Approximate values from a learned model for known or invented materials (not simulated directly):

When Ni (001) bonded to TaSi2 (0001) is calculated with ML-r²SCAN+rVV10 (remark: this method failed a lab check), the interfacial cleavage energy is 5.14 J m⁻².